# Estimates from a network trained on simulations for known or invented materials

According to ML-r2SCAN+U, Zn3B7O13Br [F-43c] has a m_e* of 0.5 m₀.

At the ML-r2SCAN level, Ba2Ca(BO3)2 [R-3m] shows a m_e* of 0.6 m₀.

At the ML-r2SCAN level, CaSbCuSeS2 [Cmcm] shows a m_e* of 0.4 m₀.

According to ML-r2SCAN+rVV10, BaHgTe2 [Pca2_1] has a m_e* of 0.4 m₀.

At the ML-r2SCAN+rVV10 level, Cd4SbPI2 [Pc] shows a m_e* of 0.15 m₀.

According to ML-r2SCAN, BaMoTeO5F2 [P2_1/c] has a m_e* of 4 m₀.

According to ML-r2SCAN, K3CsSi2O6 [C2/m] has a m_e* of 0.5 m₀.

According to ML-r2SCAN, Ba2Pb(OH)8 [P21/c] has a m_e* of 0.6 m₀.

According to ML-r2SCAN+rVV10, N11H14O3 [P1] has a m_e* of 16 m₀.

According to ML-HSE06 with spin-orbit coupling where it matters, over all directions, Rb3KAu2As2 [Pm] has a m_e* of 0.4 m₀.

At the ML-r2SCAN level, indium(III) arsenate [I4_1/amd] shows a m_e* of 0.3 m₀.

According to ML-r2SCAN+rVV10, HgPtTeO6 [P-31c] has a m_e* of 0.3 m₀.